About these data: all values are estimated by a machine-learned model of the named method and are neither calculated nor measured. Some random noise has been added.

In the ML-predicted r²SCAN description of the O_i defect at the interface between Yb and Si(100) (remark: an idealized interface), the segregation energy (negative when the best interface site is more stable than a site inside the semiconductor) is -1.6 eV.
What does ML-predicted r²SCAN give for the relaxed adhesion energy (work per area to split the interface, minimized over which surface keeps the impurity) of rock salt-type NaCl(001) coated with TiN(001), with S at 0.39 monolayer coverage at the boundary (remark: not checked against measurements)? about 0.1 J/m².
For the Na–Se complex (Na_Al–Se_As) in AlAs (aluminum arsenide), the ML-predicted HSE06 binding energy (positive if they attract) (between neutral defects) is 3.1 eV.
At the ML-predicted HSE06 level, the complex binding energy (neutral defects, > 0 is attractive) for Mo on Si's site next to Pd on Si's site in diamond cubic Si (Fd-3m) is 0.8 eV.
The ML-predicted r²SCAN result for the interfacial segregation energy of Cr at an interstitial site located at the SiGe<sub>3</sub>(001)/a-Tm<sub>0.7</sub>Al<sub>0.3</sub>O<sub>0.91</sub>N<sub>0.39</sub> boundary (remark: an idealized interface; a learned potential made the glass) is -4.29 eV.
The ML-predicted HSE06 value of the stepwise interstitial binding energy for the C_i defect added to the vacancy-dopant cluster SeV in Ge (remark: all defects neutral) is 3.4 eV.
For caesium chloride-type RuSi(110) covered first with 2.8e14 H atoms per square centimetre and then with Pb(001) (remark: not checked against measurements), ML-predicted r²SCAN gives the relaxed separation energy per unit area as 0.7 J/m².
Next is the (Cl_i + Ti_Ge) complex in α-germanium, where ML-predicted HSE06 puts the pairing energy (neutral defects, positive if bound) at 0.95 eV.
Method: ML-predicted HSE06; property: association energy (energy released on pairing) for neutral pair from neutral constituents; structure: the complex formed by Li at an interstitial site and a N atom occupying an O lattice site in rhombohedral AlLaO3 (R-3c); value: about 3.42 eV.
For the Pt(111)/scheelite-type SrMoO<sub>4</sub>(001) boundary decorated with an amount of Zr equivalent to 0.38 ML (remark: not checked against measurements), the work of separation (relaxed, with the impurity staying on whichever surface gives the lower energy) at the ML-predicted r²SCAN level of theory is 1.1 J/m².
This section concerns a vacant site bordered by one In in substitutional positions in diamond-cubic Ge after capturing one Ta atom in an interstitial position, whose capture energy (drop in energy on adding one neutral interstitial to the neutral cluster) in ML-predicted HSE06 is about 2.7 eV.
In ML-predicted r²SCAN, the work of separation after relaxation associated with the Mg(0001)/rock salt-type LiF(110) stack with Cl at a coverage of 1.11 ML between the layers (remark: not checked against measurements) is about 0.49 J/m².
[ML-predicted HSE06] The pair binding energy for neutral pair from neutral constituents (> 0 is attractive) for Au at a substitutional site paired with Na at a substitutional site in α-germanium is about 1.4 eV.
What does ML-predicted r²SCAN give for the work of separation of Co(0001) on bixbyite-type Y<sub>2</sub>O<sub>3</sub>(110) with F at 1/3 monolayer coverage where the two meet (remark: not checked against measurements)? about 1.6 J/m².
[ML-predicted HSE06] The binding energy (positive if they attract) (between neutral defects) for the Zn-B pair (Zn_{i}–B_{Al}) in corundum (Al2O3) is 3.3 eV.
If ML-predicted HSE06 is used for the Cu–In complex (Cu_Ge–In_Ge) in zincblende GeSi (F-43m, No. 216, an ordered alloy), the resulting complex binding energy (neutral defects, > 0 is attractive) is 0.4 eV.
